Properties predicted by machine learning for possibly hypothetical materials (not simulated directly).

Calculations on tetragonal scandium nickel silicide (ScNi14Si) [P4/mmm, tetragonal] with ML-r²SCAN yield a fraction of daylight transmitted by a 10-nm-thick film of 21.1 %.